Within ML-r2SCAN with HSE06 band edges, N on O's site in BaTi4O9 [Pmmn] (in the growth that favours it most) (remark: further charges may be stable) is found to have a formation energy in the +2 charge state with the Fermi level at the valence band maximum of -1.57 eV.
Within ML-r2SCAN+rVV10 with HSE06 band edges, a W-on-S substitution (WS) in Ba2TiS4 [Pnma, No. 62] (growth conditions giving the lowest defect formation energy) (remark: further charges may be stable) is found to have a formation energy in the +2 charge state with the Fermi level at the valence band maximum of 0.92 eV.
The Ca self-interstitial (Ca_i) in CaCdSe2 [Pnma, No. 62] (growth conditions giving the lowest defect formation energy) was studied in ML-r2SCAN with HSE06 band edges (remark: further charges may be stable), where its formation energy in the +2 charge state with the Fermi level at the valence band maximum equals -0.58 eV.
A Se antisite on the Ga site (SeGa) in BaGa2Se4 [Fddd, No. 70] (growth conditions giving the lowest defect formation energy) was studied in ML-r2SCAN with HSE06 band edges (remark: further charges may be stable), where its formation energy in the +2 charge state with the Fermi level at the valence band maximum equals 0.45 eV.
Within ML-r2SCAN with HSE06 band edges, N on O's site in Sr7CuSn8O24 [P4mm] (in the growth that favours it most) (remark: further charges may be stable) is found to have a formation energy in the +2 charge state with the Fermi level at the valence band maximum of 1.77 eV.
An O-site vacancy (VO) in BiAsO4 [P-1, No. 2] (growth conditions giving the lowest defect formation energy) was studied in ML-r2SCAN with HSE06 band edges (remark: further charges may be stable), where its formation energy in the +2 charge state with the Fermi level at the valence band maximum equals -3.22 eV.
Within ML-r2SCAN+rVV10 with HSE06 band edges, a C-on-As substitution (CAs) in BaMg2As2 [P-3m1, No. 164] (growth conditions giving the lowest defect formation energy) (remark: further charges may be stable) is found to have a formation energy in the +2 charge state with the Fermi level at the valence band maximum of 2.95 eV.
Within ML-r2SCAN with HSE06 band edges, a N-on-O substitution (NO) in Ca2ZrTiSi2O10 [P-1, No. 2] (growth conditions giving the lowest defect formation energy) (remark: further charges may be stable) is found to have a formation energy in the +2 charge state with the Fermi level at the valence band maximum of -1.29 eV.
Within ML-r2SCAN with HSE06 band edges, a Sr-site vacancy (VSr) in Sr3B2O6 [C2/c, No. 15] (growth conditions giving the lowest defect formation energy) (remark: further charges may be stable) is found to have a formation energy in the +2 charge state with the Fermi level at the valence band maximum of 3.51 eV.
Within ML-r2SCAN with HSE06 band edges, a Li antisite on the Mg site (LiMg) in LiMg2GaS4 [I-42m, No. 121] (growth conditions giving the lowest defect formation energy) (remark: further charges may be stable) is found to have a formation energy in the +2 charge state with the Fermi level at the valence band maximum of 0.49 eV.
Within ML-r2SCAN with HSE06 band edges, a vanadium-on-Ca substitution in Ca3SiO [Imma, No. 74] (growth conditions giving the lowest defect formation energy) (remark: further charges may be stable) is found to have a formation energy in the +2 charge state with the Fermi level at the valence band maximum of 2.28 eV.
Within ML-r2SCAN+rVV10 with HSE06 band edges, a S antisite on the Hf site (SHf) in HfZr2S6 [P-31m, No. 162] (growth conditions giving the lowest defect formation energy) (remark: further charges may be stable) is found to have a formation energy in the +2 charge state with the Fermi level at the valence band maximum of 1.72 eV.
Within ML-r2SCAN with HSE06 band edges, a Mg antisite on the Ca site (MgCa) in Ca2MgTeO6 [C2/m, No. 12] (growth conditions giving the lowest defect formation energy) (remark: further charges may be stable) is found to have a formation energy in the +2 charge state with the Fermi level at the valence band maximum of 0.21 eV.
An As antisite on the Ga site (AsGa) in GaAlAs2 [R3m, No. 160] (growth conditions giving the lowest defect formation energy) was studied in ML-r2SCAN with HSE06 band edges (remark: further charges may be stable), where its formation energy in the +2 charge state with the Fermi level at the valence band maximum equals 0.26 eV.
An Ag-on-Mg substitution (AgMg) in BaMg2P2 [P-3m1, No. 164] (growth conditions giving the lowest defect formation energy) was studied in ML-r2SCAN+rVV10 with HSE06 band edges (remark: further charges may be stable), where its formation energy in the +2 charge state with the Fermi level at the valence band maximum equals 1.34 eV.
A Sn-site vacancy (VSn) in Li2SnHgP8Se8S2 [P1, No. 1] (growth conditions giving the lowest defect formation energy) was studied in ML-r2SCAN with HSE06 band edges (remark: further charges may be stable), where its formation energy in the +2 charge state with the Fermi level at the valence band maximum equals 0.80 eV.